Properties predicted by machine learning for known or invented materials (not calculations)

Ca3FeS6 in R-3, #148 / ML-DFT-r2SCAN / elastic constant (C13): 41 GPa
Li3VS4 in Pm-3m, #221 / ML-r²SCAN+U / log moment slope with log volume: 0.59
AgZn2BS4 in I-4, #82 / ML-DFT-r2SCAN / distance to the next conduction band: 0.68 eV
Zn12Cu11TeS15 in Amm2 / ML-DFT-r2SCAN / interband ε2 (2 eV): 0.86
Mg5La3 in P4/mmm / ML-DFT-r2SCAN / mean sound speed: 2.46 km/s
SiTe2(0001) on BiOF(001) / ML-r²SCAN+rVV10 / interface dipole: -0.13 eV
Rb2Pb4O7 in P-1, #2 / ML-DFT-r2SCAN / elastic constant (C11): 78 GPa
HfSi3Se8S in C2/m, #12 / ML-r²SCAN+rVV10 / hole density of states mass: 2.56 m_e